Learned estimates of DFT results for possibly hypothetical materials (not calculations).

| formula | symmetry | case | theory | result |
|---|---|---|---|---|
| Sr2In2O5 | No. 46 | neutral In-site vacancy (VIn), In-rich | ML-r2SCAN | unrelaxed formation energy 8.8 eV |
| MgTiAg4 | No. 123 | - | ML-r2SCAN | states at the Fermi level 0.399 per eV per atom |
| KGd4H3Br8 | No. 187 | - | ML-r²SCAN shifted to the HSE06 gap | onset of direct absorption at 1 per μm 1.69 eV |
| Y16TiNbIr2Au7 | No. 12 | (001) facet | ML-r2SCAN | tensile surface stress averaged over directions 0.67 N/m |